ML estimates for materials that may not exist

- FeCuO2 [P21/m], (010) surface, from the bulk band edges: ML-r²SCAN+rVV10 ionization energy 5.03 eV
- GaAs1−xSbx (x = 0.625)–InxAl1−xP (x = 0.6875) heterointerface on InP(001): ML-HSE06 with spin–orbit coupling (remark: this method failed a lab check) electron barrier from the first layer into the second 0.18 eV
- cubic Mo-Co compound Mo3Co [Pm-3n]: ML-LDA formation energy 0.05 eV/atom
- Sc0.7Ti0.3O1.65 on a 1L-WS2 substrate: ML-r²SCAN with hybrid band edges (remark: a learned potential made the glass; this method failed a lab check) electron barrier 1.44 eV
- monoclinic Ca3YSc8O16 (calcium yttrium scandium oxide) [Pm]: ML-r²SCAN predicted band gap 0.00 eV
- Te in the Cu matrix (T = 900 K): ML-r²SCAN free energy of segregation to grain boundaries -0.91 eV
- amorphous SiO2–HfO2 dielectric stack incorporating a layer of Gd–V–O with cation fractions of 50% Gd and 50% V: ML-r²SCAN (remark: a learned potential made the glass; this method failed a lab check; the HfO2 is largely crystalline) threshold shift -0.259 V
- tetragonal BeEuCr2O5 (beryllium europium chromium oxide) [P4/mmm]: ML-r²SCAN+U bulk modulus 191 GPa